According to ML-r²SCAN with HSE06's shift, melt-quenched amorphous Sc0.87La0.13O1.5 (remark: a learned potential made the glass; this method failed a lab check) has a predicted Tauc gap of 5.37 eV.

According to ML-r²SCAN with HSE06's shift, melt-quenched amorphous Si0.61Ca0.39OxNy (N/(N+O) = 0.09) (remark: a learned potential made the glass; this method failed a lab check) has a predicted Tauc gap of 5.93 eV.

At the ML-r²SCAN with HSE06's shift level, melt-quenched amorphous Zr0.74Hf0.26OxNy (N/(N+O) = 0.53) (remark: a learned potential made the glass; this method failed a lab check) shows a predicted Tauc gap of 2.96 eV.

According to ML-r²SCAN with HSE06's shift, melt-quenched amorphous Hf0.64Lu0.15Al0.12Si0.09OxNy (N/(N+O) = 0.5) (remark: a learned potential made the glass; this method failed a lab check) has a predicted Tauc gap of 3.46 eV.

At the ML-r²SCAN with HSE06's shift level, amorphous Ni80Hf20 oxide (remark: a learned potential made the glass; this method failed a lab check) shows a predicted Tauc gap of 4.27 eV.

At the ML-r²SCAN with HSE06's shift level, melt-quenched amorphous Ta2O5-MgO-Nb2O5 (45 mol% MgO and 6.2 mol% Nb2O5, balance Ta2O5) (remark: a learned potential made the glass; this method failed a lab check) shows a predicted Tauc gap of 4.64 eV.

At the ML-r²SCAN with HSE06's shift level, melt-quenched amorphous Hf0.74Si0.26OxNy (N/(N+O) = 0.42) (remark: a learned potential made the glass; this method failed a lab check) shows a predicted Tauc gap of 3.69 eV.

According to ML-r²SCAN with HSE06's shift, amorphous Si57Al43 oxynitride with 50% N (remark: a learned potential made the glass; this method failed a lab check) has a predicted Tauc gap of 5.07 eV.